Estimates, from a fitted model

props['MgNd2O4 (space group #62)']['ML-estimated heat of formation'] = '-3.50 eV/at.'